Surrogate-model predictions

Calculations on substitutional C on the O site paired with the O monovacancy at nearest-neighbour distance in rutile SnO2 with estimated HSE06 (remark: shallow levels aren't counted) yield a E(+6/+4) − E_VBM of 0.98 eV. With ML-estimated HSE06, we obtain for interstitial C next to interstitial F in cubic CeO2 (remark: shallow levels aren't counted) a +3/+1 charge-state transition energy above the VBM of 2.44 eV. With ML-estimated HSE06, we obtain for a vacancy on the Ca sublattice adjacent to the B_Ca substitutional defect in fluorite CaF2 (remark: shallow levels aren't counted) a transition level above valence band (0/-1) of 1.79 eV. With ML-predicted HSE06, we obtain for a Ga_O substitution next to a Be_i interstitial in quartz (SiO2) (space group P3221) (remark: shallow levels aren't counted) a transition level above valence band (+4/+3) of 0.93 eV.